Estimated by a model fitted to DFT

[ML-r2SCAN+rVV10] hexagonal ScB2(10-11)/hexagonal Tb(0001) stack: work of interfacial separation = 2.89 J/m^2
[ML-r2SCAN+rVV10] cubic TiRu(100)/hexagonal V2AlC(0001) stack: work of interfacial separation = 5.31 J/m^2
[ML-r2SCAN+rVV10] Pd(001) on LaPO4(010) (monazite type) (remark: this method failed a lab check: a work of adhesion's change between two substrates): work of separation (WoS) = 0.78 J/m^2
[ML-r2SCAN+rVV10] hexagonal TaSi2(10-10)/cubic BaNbO3(110) stack: work of interfacial separation = 1.94 J/m^2
[ML-r2SCAN+rVV10] tetragonal W5Si3(100)/HfO2(001) [Pbca] stack (remark: this method failed a lab check: work of separation): work of interfacial separation = 1.69 J/m^2
[ML-r2SCAN+rVV10] rhombohedral Bi(01-12)/orthorhombic Cu3Ge(001) stack: work of interfacial separation = 1.28 J/m^2
[ML-r2SCAN+rVV10] bcc Cr(110)/C15 LuIr2(100) stack: work of interfacial separation = 4.36 J/m^2
[ML-r2SCAN+rVV10] hexagonal FeSn(20-21)/cubic Ir(110) stack: work of interfacial separation = 3.83 J/m^2